Estimates for ideal, clean interfaces

When R-3m BaGeF6(10-10) on R-3m RbDyO2(10-14) is calculated with estimated r²SCAN+rVV10, the work of separation is 0.65 J/m².
We ran estimated r²SCAN+rVV10 on a L12 ThRh3 (100)/cubic NaBr (100) stack (remark: this method failed a lab check: work of separation) and found that its work of separation is 0.8 J/m².
We ran estimated r²SCAN+rVV10 on P4/nmm PaAs2(001) on C2/m CuAl(001) and found that its work of separation is 2.01 J/m².
We ran estimated r²SCAN+rVV10 on a hexagonal Mg (10-10)/cubic Fe4N (100) stack and found that its work of separation is 2.35 J/m².
We ran estimated r²SCAN+rVV10 on Ni (001) bonded to Zr-terminated SrZrO3 (010) (remark: this method failed a lab check: a work of adhesion's change between two substrates) and found that its work of separation is 1.75 J/m².
When P-3m1 Ta2C(0001) on P63mc BeO(0001)B is calculated with estimated r²SCAN+rVV10 (remark: this method failed a lab check: work of separation), the work of separation is 2.1 J/m².
We ran estimated r²SCAN+rVV10 on Pd (111) bonded to V-terminated V3Si (001) (remark: this method has passed no lab check, and failed one on pairs that react) and found that its work of separation is 4.4 J/m².
When Pm-3m FeCo(110) on I41/amd Sn(100) is calculated with estimated r²SCAN+rVV10, the work of separation is 2.79 J/m².
When Fd-3m YNi2(110) on F-43m BN(110) is calculated with estimated r²SCAN+rVV10 (remark: this method failed a lab check: work of separation), the work of separation is 2.43 J/m².
When a hexagonal AlB2 (10-12)/hexagonal Co (10-11) stack is calculated with estimated r²SCAN+rVV10, the work of separation is 3.61 J/m².
When a tetragonal Mo3B2 (201)/cubic MgPd (110) stack is calculated with estimated r²SCAN+rVV10, the work of separation is 3.39 J/m².
We ran estimated r²SCAN+rVV10 on a hexagonal SrPd5 (0001)/cubic TmAu (100) stack and found that its work of separation is 4.01 J/m².
When Pnma Co2Si(001) on C2/m AlNbO4(20-1) is calculated with estimated r²SCAN+rVV10 (remark: this method failed a lab check: work of separation), the work of separation is 0.73 J/m².
We ran estimated r²SCAN+rVV10 on Fm-3m CoSi2(110) on Pnma Ca3SiO(100) (remark: this method failed a lab check: work of separation) and found that its work of separation is 1.61 J/m².
We ran estimated r²SCAN+rVV10 on a hexagonal Sc5Ge3 (0001)/tetragonal Co2B (101) stack and found that its work of separation is 3.39 J/m².
When a cubic YZn (110)/orthorhombic Ag2BaSnSe4 (001) stack is calculated with estimated r²SCAN+rVV10 (remark: this method failed a lab check: work of separation), the work of separation is 1.93 J/m².
When a D022 NbGa3 (001)/hexagonal Co (10-11) stack is calculated with estimated r²SCAN+rVV10, the work of separation is 3.85 J/m².
When a Pu2C3-type Y2C3 (110)/trigonal Zr5Te6 (10-11) stack is calculated with estimated r²SCAN+rVV10, the work of separation is 1.41 J/m².
When a tetragonal Hf3Si2 (110)/orthorhombic BaBr2 (100) stack is calculated with estimated r²SCAN+rVV10 (remark: this method failed a lab check: work of separation), the work of separation is 1.23 J/m².
When P63/mmc Ru(10-11) on P-3m1 CaMg2Bi2(0001) is calculated with estimated r²SCAN+rVV10 (remark: this method failed a lab check: work of separation), the work of separation is 2.13 J/m².
We ran estimated r²SCAN+rVV10 on CoAl (110) bonded to IrO2 (100) (remark: this method has passed no lab check, and failed one on pairs that react) and found that its work of separation is 3.65 J/m².
When P63/m Nb3Te4(10-10) on P63/mmc NiSb(10-10) is calculated with estimated r²SCAN+rVV10, the work of separation is 0.98 J/m².
We ran estimated r²SCAN+rVV10 on a cubic LaSn3 (110)/cubic KMgF3 (100) stack (remark: this method failed a lab check: work of separation) and found that its work of separation is 0.62 J/m².
We ran estimated r²SCAN+rVV10 on Pm-3m SrZrO3(100) on Fm-3m CrN(100) and found that its work of separation is 2.53 J/m².
We ran estimated r²SCAN+rVV10 on K (110) bonded to ThO2 (111) (remark: this method failed a lab check: a work of adhesion's change between two substrates) and found that its work of separation is 0.29 J/m².
When a B2 VTc (110)/rhombohedral AgScO2 (01-12) stack is calculated with estimated r²SCAN+rVV10 (remark: this method failed a lab check: work of separation), the work of separation is 2.41 J/m².
We ran estimated r²SCAN+rVV10 on a trigonal InSiTe3 (0001)/rhombohedral KYS2 (0001) stack and found that its work of separation is 0.33 J/m².
We ran estimated r²SCAN+rVV10 on a cubic Ge (111)/monoclinic MgV2O6 (10-1) stack and found that its work of separation is 0.83 J/m².
We ran estimated r²SCAN+rVV10 on an orthorhombic Pd3B (001)/tetragonal Pd4S (100) stack and found that its work of separation is 3.19 J/m².
We ran estimated r²SCAN+rVV10 on a tetragonal PdHg (110)/CrB-type NiB (111) stack and found that its work of separation is 2.27 J/m².
We ran estimated r²SCAN+rVV10 on a body-centered tetragonal In (001)/cubic MgAg (111) stack and found that its work of separation is 1.74 J/m².
When a bcc Ra (110)/trigonal SiO2 (10-10) stack is calculated with estimated r²SCAN+rVV10 (remark: this method failed a lab check: work of separation), the work of separation is 2.6 J/m².